The numbers that follow are not calculations or measurements: all are machine-learned estimates of what the specified method would give. Some random noise has been added.

In the surrogate r2SCAN description of a single nitrogen atom replacing Ge at the buried interface of LaCu₂ (relaxed from COD 1524225)-covered Ge(110) (remark: an idealized interface), the best-site segregation energy (interface minus semiconductor interior) is -2.0 eV.
Based on surrogate r2SCAN, the minimum segregation energy (interface minus semiconductor interior, at the most favourable site) for one tin atom in place of a host Si atom where V₃Sn (relaxed from COD 1540204) meets Si(111) (remark: an idealized interface) is estimated at -0.5 eV.
Surrogate r2SCAN+rVV10 puts the work of separation (relaxed, with the impurity staying on whichever surface gives the lower energy) for the Au(111)/VB(101) junction incorporating oxygen at 8.9 atoms per nm² (remark: this method has passed no lab check, and failed one on pairs that react) at 0.5 J/m^2.
As for the antimony-on-Si substitution sitting between the a-Ta₀.₈B₀.₂O₂.₃ film and the Si₃Ge(001) surface (remark: an idealized interface; a learned potential made the glass), the segregation energy with surrogate r2SCAN comes out at about -0.85 eV.
We report the surrogate r2SCAN+rVV10 relaxed adhesion energy (work per area to split the interface, minimized over which surface keeps the impurity) for an overlayer of Zn(0001) on LiGaO₂(100) with 2/3 ML of hydrogen at the buried interface (remark: this method failed a lab check: a work of adhesion's change between two substrates) as about 0.3 J/m^2.
Modelling the zinc interstitial sitting between the Ti₂In₅ film and the Si(001) surface (remark: an idealized interface) with surrogate r2SCAN, one finds that the interfacial segregation energy (energy at the preferred interface site, taking the semiconductor interior as zero) is -2.5 eV.
The interface segregation energy (referenced to the dopant inside the semiconductor, negative if the best interface site attracts it) that surrogate r2SCAN assigns to an interstitial manganese atom where a-Tm₀.₉Zn₀.₁O₁.₄₅ meets Ge(001) (remark: an idealized interface; a learned potential made the glass) is about -4.5 eV.
What does surrogate HSE06 give for the binding energy (neutral defects, energy released on pairing) of a Pd–Ag defect pair (Pd<sub>i</sub>–Ag<sub>Ge</sub>) in diamond-cubic germanium? 1.1 eV.
The relaxed work of separation (cost per unit area of detaching the film, with the impurity on the more favourable face) obtained with surrogate r2SCAN for an overlayer of Cu(001) on TaSi₂(0001) with carbon at a coverage of 0.60 ML at the buried interface (remark: not checked against measurements) is 1.8 J/m^2.
When a nearest-neighbor Zr<sub>i</sub>–B<sub>i</sub> pair in ceria (CeO<sub>2</sub>) (Fm-3m) is treated with surrogate HSE06, the pairing energy (positive means attraction) for neutral defects is 0.4 eV.
The surrogate r2SCAN+rVV10 data give the work of separation for the Zr(0001)/Hf-ended HfB₂(0001) junction incorporating 1.2e15 boron atoms per square centimetre (remark: this method has passed no lab check, and failed one on pairs that react) as 5.34 J/m^2.
Density functional theory with surrogate r2SCAN puts the interfacial segregation energy (energy at the preferred interface site, taking the semiconductor interior as zero) for the TaPd₃/Ge(111) interface with one sulfur atom in place of a host Ge atom (remark: an idealized interface) at -1.93 eV.
This section concerns the TiAl(101)-on-Ti-ended Ti₂SnC(0001) interface carrying 11.6 boron atoms per square nanometre (remark: this method has passed no lab check, and failed one on pairs that react), whose interfacial work of separation in surrogate r2SCAN+rVV10 is 4.8 J/m^2.
Note that the surrogate r2SCAN segregation energy (minimum dopant energy over interface sites minus its energy within the semiconductor) for an interstitial fluorine atom at the interface of Si(110) with an overlayer of Pt₃In (remark: an idealized interface) is -1.13 eV.
If you need the complex binding energy for neutral pair from neutral constituents (energy released on pairing) for the Cl-Li pair (Cl_C–Li_i) in cubic diamond (carbon), surrogate HSE06 gives 1.30 eV.
Surrogate HSE06 predicts the binding energy (positive if they attract) (between neutral defects) for Sn on Ti's site next to interstitial O in rutile TiO2 (P42/mnm) to be about 0.0 eV.
